Estimates for ideal, clean interfaces

Crystal; Method; Remark; Work of separation [J/m^2]
PtSi(111) (MnP structure)/CuZn(110) interface; estimated r2SCAN+rVV10; this method has passed no lab check, and failed one on pairs that react; 2.47
film of Nb5Se4(100) (I4/m) on Al(111) (Fm-3m); estimated r2SCAN+rVV10; -; 0.61
film of SrGa2Te4(110) (Cccm) on Pb3O4(110) (Pbam); estimated r2SCAN+rVV10; -; 0.59
film of HfTe2(0001) (P-3m1) on Al2O3(01-12) (R-3c); estimated r2SCAN+rVV10; this method failed a lab check: work of separation; 0.4
film of YSi2(11-20) (P6/mmm) on Co2MnGe(110) (Fm-3m); estimated r2SCAN+rVV10; -; 2.92
I4/mcm Zr2Ni(110) on I4/mcm Ir3Si(101); estimated r2SCAN+rVV10; -; 5.68
film of Sc2C(0001) (P-3m1) on Ta2C(10-10) (P-3m1); estimated r2SCAN+rVV10; -; 4.19
film of NdHg(100) (Pm-3m) on Ta4AlC3(0001) (P63/mmc); estimated r2SCAN+rVV10; -; 3.02
BaF2(111) (fluorite structure)/Ru(0001) interface; estimated r2SCAN+rVV10; this method failed a lab check: a work of adhesion's change between two substrates; 0.64
film of ZnF2(110) (P42/mnm) on ZnTe(110) (F-43m); estimated r2SCAN+rVV10; -; 0.31
film of CuAl2(101) (I4/mcm) on BaCO3(001) (Pnma); estimated r2SCAN+rVV10; this method failed a lab check: work of separation; 0.49
AlF3(01−12) (rhombohedral trifluoride structure)/Bi(0001) interface; estimated r2SCAN+rVV10; this method failed a lab check: a work of adhesion's change between two substrates; 0.18
film of Ga2Te5(121) (I4/m) on BeO(10-10) (P63mc); estimated r2SCAN+rVV10; -; 0.52
film of MoP(0001) (P-6m2) on CrO2(110) (P42/mnm); estimated r2SCAN+rVV10; -; 3.41
film of Ni(100) (Fm-3m) on SrNbO3(010) (Pnma); estimated r2SCAN+rVV10; -; 2.8
Ga2O3(010) (β-gallia structure)/Ag(001) interface; estimated r2SCAN+rVV10; this method failed a lab check: a work of adhesion's change between two substrates; 1.33